Estimates from a network trained on simulations for real and hypothetical materials (not first-principles results).

ML-DFT-r2SCAN gives Sr2Sc3Si4 [C2/m] (remark: without LO-TO splitting) a highest Γ-point phonon frequency of 385 cm⁻¹.